formula, symmetry, functional, remark, result
Sc4Co2Pt, P-42c, ML-r2SCAN, -, elastic shear modulus 39.2 GPa
bilayer GaSiTe, -, ML-r2SCAN+rVV10, this method failed a lab check, interlayer separation energy 0.255 J m-2
Mg12Ni4AgAu, P-31m, ML-r2SCAN, -, bulk resistivity at room temperature 11.8 micro-ohm cm
orthorhombic Ca3ScSe4Cl, Pnma, ML-HSE06, -, optical dielectric constant 5.26
hexagonal LaMg34B70(10-11), P6/m, ML-r2SCAN, -, work function 3.73 eV
rhombohedral RbCeTeS, R3m, ML-r2SCAN+rVV10, -, effective hole mass 22.5 m_e
"Ru3Mn/amorphous Al2O3 stack, interfacial oxygen 2 nm⁻²", -, ML-r2SCAN, a learned potential made the glass, rigid work of separation 1.64 J m-2
Pnma CaTiO3(010) on F-43m ZnTe(110), -, ML-r2SCAN+rVV10 with HSE06 band edges, -, band offset VBM(film) − VBM(substrate) -2.73 eV